Crystal  Symmetry  Functional  Result
Ni7Pd5  C2  ML-DFT (r2SCAN)  ħω_p (max) 5.35 eV
BaMo6O10  Pnma  ML-r2SCAN+U  μ0M 0.003 T